SbIn3S6 (P21/m) was studied in ML-r2SCAN and r2SCAN+rVV10, where its static relative permittivity equals 35.
LiBaPO4 (P31c) was studied in ML-r²SCAN, where its static relative permittivity equals 9.